compound & symmetry & method & result \\
\hline
Ca₂Cu₂Y & C2/c & ML-r2SCAN & intraband plasma frequency 2.71 eV \\
CeCaRbBr₆ & P-31c & ML-r2SCAN+U+rVV10 and HSE06 & high-frequency relative permittivity 2.64 \\
BaScAgSnPb4Se8 & C2 & ML-r2SCAN+rVV10 & electron band mass 0.36 mₑ \\
Si₂Sn₃Sb₃Se₁₂ & P-1 & ML-r2SCAN & bulk elastic modulus 18.3 GPa \\